Properties predicted by machine learning.

With ML-r2SCANh, we obtain for Ga₁₅P₁₁Sr₃Te₉ (I4̄2m) a formation enthalpy of -0.65 eV/atom. With ML-r2SCAN with HSE06 band edges, we obtain for Co on Mg's site in MgSc2Se4 (Fd-3m) (in the growth that favours it most) (remark: further charges may be stable) a ΔH_f (E_F = E_VBM + E_g/2) of 0.22 eV. Calculations on CaNb₃O₁₈Sb₃Sr₂ (R3m) with ML-r2SCAN+rVV10 yield a m_h* of 3.5 mₑ. Calculations on the Cu_Mg defect in magnesium antimonide (Mg₃Sb₂) (P3̄m1) with ML-r2SCAN+rVV10 with HSE06 band edges (remark: further charges may be stable) yield a trap level E_t − E_v (0/−) of 0.00 eV. Calculations on an isolated Mo solute atom in manganese metal (Mn) (Pm3̄n) with ML-r²SCAN yield a solution energy referenced to the solute's elemental chemical potential of 0.28 eV. Calculations on Fm-3m SrF2(110) on P-43m Cu3TaSe4(100) with ML-r2SCAN+rVV10 with HSE06 band edges yield a VBO (SrF₂ − Cu₃TaSe₄) of -3.83 eV. With ML-r²SCAN, we obtain for Mn₃Mo deposited on a-SiO₂ (remark: a learned potential made the glass) an ideal work of separation with unrelaxed surfaces of 1.51 J/m^2. With ML-r2SCAN with HSE06's shift, we obtain for GeSbSe glass (atomic ratio Ge:Sb:Se = 29:40:31) (remark: a learned potential made the glass; this method failed a lab check) a predicted E_g (Tauc) of 0.37 eV. With ML-r²SCAN, we obtain for MoRhSb (Pnma) a ρ(300 K) of 78 μΩ·cm. Calculations on the (311̄) surface of Sb₃Sr₃V (C2/m) with ML-r²SCAN yield a r2SCAN-calculated sulfur adsorption energy ΔE_S of -1.97 eV. Calculations on the TiN(100)–single-layer TiS₃ interface with ML-r2SCAN+rVV10 with HSE06 band edges (remark: this method failed a lab check) yield an n-type SBH of 0.08 eV. Calculations on the Zn_N defect in Ba₂Mo₂N₆Zn₃ (Cm) with ML-r2SCAN with HSE06 band edges (remark: further charges may be stable) yield a trap level E_t − E_v (+/0) of 0.61 eV. Calculations on ScN(001) with a Pd(111) overlayer with ML-r2SCAN+rVV10 with HSE06 band edges yield an n-type SBH of 0.20 eV. Calculations on P dissolved in Cu at 550 K with ML-r²SCAN yield a ΔG_seg (bulk → GB) of -0.87 eV. Calculations on SiTeS glass (atomic ratio Si:Te:S = 10:83:7) with an ML model of a learned potential yield a specific mass of 5.19 g/cm3. With ML-r2SCAN+U, we obtain for CoMg₃O₆Sc (R3̄c) an electron effective mass m* of 5.8 mₑ. Calculations on the junction between Al₀.₇₅Ga₀.₂₅As₀.₃₇₅Sb₀.₆₂₅ and In₀.₀₆₂₅Al₀.₅Ga₀.₄₃₇₅As₀.₃₇₅Sb₀.₆₂₅, pseudomorphic on InAs(110) with ML-HSE06+SOC (remark: this method failed a lab check) yield a CBO (In₀.₀₆₂₅Al₀.₅Ga₀.₄₃₇₅As₀.₃₇₅Sb₀.₆₂₅ − Al₀.₇₅Ga₀.₂₅As₀.₃₇₅Sb₀.₆₂₅) of -0.26 eV. Calculations on strontium yttrium oxide (SrY₂O₄) (Fd3̄m) with ML-r²SCAN (remark: without LO-TO splitting) yield a highest phonon wavenumber at q = 0 (without LO–TO splitting) of 561 cm-1. With ML-r²SCAN, we obtain for the (010) surface of AsMgPSn (Cc) a valence band maximum below the vacuum level of 5.54 eV. Calculations on amorphous Hf65Ti19Y16 oxide with ML-r²SCAN (remark: a learned potential made the glass) yield a zero-frequency dielectric constant of 20.7. Calculations on the (201) surface of Cu₃Mn₄S₈ (Cm) with ML-GGA-PBEsol yield a vacuum work function of 5.61 eV. With ML-r2SCAN+rVV10, we obtain for the (113) surface of As₂CaNi₄Sb (P4/mmm) a vacuum work function of 4.16 eV. Calculations on the (011) surface of ordered CdIn₃SnAs₀.₅Sb₄.₅ (C2) with ML-r2SCAN+rVV10 yield a surface energy σ of 0.58 J/m^2. Calculations on SrBiZnVO6 (Cc) with ML-r²SCAN yield a G of 28.4 GPa.